Q: What does ML-r2SCAN with HSE06's shift give for a-Y23Si11.9Hf2.2O62.8 (remark: a learned potential made the glass; this method failed a lab check)?
A: The estimated Tauc gap is 5.9 eV.